These calculated values have been blurred a little, so none is exact.

According to approximate r2SCAN (VASP, relaxed), the segregation energy E$_{seg}$ from the bulk for S-doped a-Ti$_{0.50}$Ge$_{0.50}$/Ge contact sample 1 (dopant on Ge site 4, layer 2, coordination: 1 Ti + 4 Ge) equals -1.47 eV.
Checked the approximate r2SCAN (VASP, relaxed, k points: 4) segregation energy E$_{seg}$ from the bulk for As for Ge in plane 2 (site 3, with 1 Ge and 3 Si as neighbours) at a contact of amorphous Ti0.33(Si,Ge)0.67 on Si0.5Ge0.5, sample 3 and got about -0.65 eV.
Estimated segregation energy E$_{seg}$ from the bulk for the selenium impurity occupying germanium site 3 in plane 5, surrounded by 1 Ge and 3 Si, at an amorphous Ti$_{0.33}$(Si,Ge)0.67 contact on Si$_{0.5}$Ge$_{0.5}$ (sample 4) (approximate r2SCAN (Ansatz, on VASP's structure, k points: 4)): about -0.33 eV.
In this work, the segregation energy E$_{seg}$ from the bulk for As_Ge on the film side of the a-Ti$_{0.33}$(Si,Ge)0.67/Si$_{0.5}$Ge$_{0.5}$ contact (sample 4, site 5, neighbors: 3 Ti + 2 Ge + 1 Si) at the approximate r2SCAN (VASP, relaxed, k points: 4) level is about -1.31 eV.
With approximate r2SCAN (VASP, relaxed), the segregation energy E$_{seg}$ from the bulk for the carbon dopant occupying void site 3, next to 1 Ti and 2 Ge atoms, in the amorphous layer of a-Ti$_{0.50}$(Si,Ge)0.50/Si$_{0.5}$Ge$_{0.5}$ contact sample 4 is about -1.43 eV.
We consider wide sample 9 of the contact of amorphous Ti$_{0.50}$Si$_{0.50}$ on silicon with Si replaced by S at plane 4, site 8 (4 Si neighbours), for which the approximate HSE06+SOC segregation energy E$_{seg}$ from the bulk is -0.85 eV.
For substitutional In on Si site 1 (2 Ge and 2 Si neighbours) in plane 3 of the a-Ti$_{0.50}$(Si,Ge)0.50/Si$_{0.5}$Ge$_{0.5}$ contact (wide sample 1), approximate r2SCAN (VASP, relaxed, k points: 4) gives the segregation energy E$_{seg}$ from the bulk as 0.0 eV.
Note on Sb for Si in the film (site 6, with 4 Ti and 2 Si as neighbours) at a contact of amorphous Ti0.50(Si,Ge)0.50 on Si0.5Ge0.5, wide sample 10: segregation energy E$_{seg}$ from the bulk with approximate r2SCAN (VASP, relaxed, spin orbit: False) is about -0.8 eV.
Going by approximate r2SCAN (VASP, relaxed), the segregation energy E$_{seg}$ from the bulk for substitutional In on Si site 1 of plane 3, with 4 Si nearest neighbors, in sample 2 of an amorphous Ti$_{0.33}$Si$_{0.67}$ contact to Si should be -0.26 eV.
The value we adopt for the approximate r2SCAN (VASP, relaxed) segregation energy E$_{seg}$ from the bulk of an atom of indium inserted among 4 Ti, 3 Ge and 3 Si neighbours in a void of the amorphous Ti$_{0.50}$(Si,Ge)0.50 contact film on Si$_{0.5}$Ge$_{0.5}$ (sample no. 17, site no. 3) is about -1.81 eV.
For substitutional B on Si site 1 of plane 3, with 4 Si nearest neighbors, in sample 1 of an amorphous Ni$_{0.50}$Si$_{0.50}$ contact to Si, the segregation energy E$_{seg}$ from the bulk expected from approximate HSE06 (Ansatz, unrelaxed) is -0.23 eV.
Entry for B for Si in the film (site 2, with 3 Ti and 2 Si as neighbours) at a contact of amorphous Ti0.33Si0.67 on Si, sample 3: approximate r2SCAN (VASP, relaxed) segregation energy E$_{seg}$ from the bulk = about -0.65 eV.
The approximate r2SCAN (VASP, relaxed) result for the segregation energy E$_{seg}$ from the bulk of substitutional As on Si site 3 of plane 3, with 4 Si nearest neighbors, in sample 2 of an amorphous Co$_{0.50}$Si$_{0.50}$ contact to Si is -0.4 eV.
